Ni2Pd4Ti5Ag (C2/m) by ML-r²SCAN -> estimated bandgap energy 0.00 eV
GaSb(110)/ZrPt3 interface by ML-r²SCAN -> interfacial energy γ 0.65 J m-2
Ga0.3125In0.6875As/InP0.5As0.5 on InAs(001) by ML-HSE06 + spin-orbit coupling (remark: this method failed a lab check) -> valence band offset Ev(In0.6875Ga0.3125As) − Ev(InAs0.5P0.5) 0.22 eV
a-Nb21.6Y9.7O68.7 by ML-r²SCAN (remark: a learned potential made the glass) -> static dielectric constant ε0 21.8